README: all listed values are machine-learned estimates of what the stated method would give and should not be cited as calculations or measurements. Some random noise has been added.

Q: What is the surrogate HSE06 total association energy (energy released when the vacancy and all dopants come together, all species neutral) for a dopant-vacancy complex of composition Te2Bi2V in Si? A: 9.4 eV.
Surrogate HSE06 predicts the defect-pair binding energy (all species neutral, positive for attraction) for Be on the Si sublattice and the Mn interstitial in adjacent positions in the SiGe, ordered as zinc blende (the real alloy is random) lattice to be 2.17 eV.
In this work, the trap binding energy (last interstitial only, all species neutral, positive if trapped) for the complex formed when one Nb atom in an interstitial position joins the vacancy-dopant cluster As2V in Ge (Fd-3m) at the surrogate HSE06 level is 2.83 eV.
Within surrogate HSE06, the interstitial detachment energy (cost of moving the added interstitial far from the cluster, all species neutral) for Na at an interstitial site trapped by a vacant site bordered by three P in substitutional positions in Si comes to 3.3 eV.
Next is an interstitial H atom directly beside a single Fe atom replacing Ge in SiGe (F-43m) (remark: all defects neutral), where surrogate HSE06 puts the pair binding energy at 2.6 eV.
Going by surrogate HSE06, the defect-pair binding energy for germanium containing a substitutional S atom and interstitial O as nearest neighbours (remark: all defects neutral) should be 0.7 eV.
Result for Au at an interstitial site added to a monovacancy with four P substituted in its first shell in Si (Fd-3m), surrogate HSE06 level, neutral-interstitial binding energy: 4.05 eV.
Next is Si (Fd-3m) containing an interstitial Hf atom attached to a vacancy whose nearest neighbours include two Ga, where surrogate HSE06 puts the incremental binding energy (separate cluster and interstitial minus the combined complex, all neutral) at 2.5 eV.
For the complex formed when a single Au interstitial joins a vacancy with one Se on neighbouring lattice sites in silicon, the capture energy (drop in energy on adding one neutral interstitial to the neutral cluster) at the surrogate HSE06 level of theory is 4.9 eV.
If you need the sequential binding energy (energy with which the preformed neutral cluster holds one further neutral interstitial) for the defect in Si (Fd-3m) made by adding one Li atom in an interstitial position to the Be3V cluster, surrogate HSE06 gives 2.1 eV.
The surrogate HSE06 data give the binding energy (energy released when two neutral defects form a neutral pair) for the nearest-neighbour configuration of an interstitial W atom and the C interstitial in germanium as 2.08 eV.
Within surrogate HSE06, the complex binding energy (sum of the two neutral formation energies minus that of the neutral pair) for one Co atom in an interstitial position as a nearest neighbour of the Te_Si substitutional defect in silicon comes to 0.75 eV.
Method: surrogate HSE06; property: defect-pair binding energy; structure: one C atom in an interstitial position directly beside Ba occupying one Si site in SiGe, ordered as zinc blende (the real alloy is random) (remark: all defects neutral); value: 1.2 eV.
Q: What is the surrogate HSE06 pair dissociation energy (energy needed to split the neutral pair into isolated neutral defects) for SiGe, ordered as zinc blende (the real alloy is random) with Zr on the Ge sublattice sitting right next to the Ag interstitial? A: 2.4 eV.
For F at a site normally held by Ge next to a single Cu interstitial in SiGe, the pair binding energy (energy of the isolated neutral defects minus that of the neutral pair) at the surrogate HSE06 level of theory is 2.05 eV.
Applied to a vacancy with three Te and one S on neighbouring lattice sites in Si (remark: all defects neutral), surrogate HSE06 gives the total cluster binding energy as 10.93 eV.
For vanadium substituting for Si paired with one Nb atom in place of a host Si atom at nearest-neighbour distance in SiGe, ordered as zinc blende (the real alloy is random), we find the surrogate HSE06 binding energy (drop in energy from two distant neutral defects to one neutral pair) to be 0.79 eV.
As for a defect pair in SiGe, ordered as zinc blende (the real alloy is random) with a single Co interstitial next to O occupying one Si site, the pairing energy (isolated neutral defects minus neutral pair, positive if bound) with surrogate HSE06 comes out at about 1.5 eV.
